Properties predicted by machine learning for known or invented materials (not first-principles results)

Y3NiGaAuAl3 (space group P-6) was studied in ML-r2SCAN, where its ε2 at 0.5 eV excluding the intraband (Drude) term equals 37.5.
ScMn3Si (space group No. 11) was studied in ML-PBEsol, where its ρ equals 6.11 g/cm^3.
Within ML-r2SCAN, La4ErFeSn3Pt (space group No. 25) is found to have a stiffness coefficient c13 of 40 GPa.
Within ML-r2SCAN, Co2RhInC (space group No. 123) is found to have an ε2 at 0.75 eV excluding the intraband (Drude) term of 34.4.
Within ML-r2SCAN, Rh3AgZn4 (space group No. 123) is found to have a R(550 nm) of 55.9 %.
Within ML-r2SCAN, CrHf4C5 (space group No. 166) is found to have a θD of 575 K.
Within ML-r2SCAN+rVV10, Cs4TmScAg2Br12 (space group No. 164) is found to have a phonon contribution to the Helmholtz free energy (T = 100 K) of 3.6 meV atom⁻¹.
Within ML-r2SCAN, NiHfS2 (space group No. 156) is found to have a stiffness coefficient c33 of 194 GPa.
KPtF5 (space group No. 15) was studied in ML-HSE06, where its predicted SOC-corrected band gap equals 2.83 eV.
BaLuAuSe3 (space group No. 63) was studied in ML-r2SCAN, where its stiffness coefficient c11 equals 107 GPa.
Ba4Nb4Si3Bi6 (space group No. 166) was studied in ML-r2SCAN, where its transverse sound velocity equals 1.89 km/s.
La2YBi3O9 (space group No. 148) was studied in ML-r2SCAN + SOC, where its conduction-band spin splitting Δc equals 0.0 meV.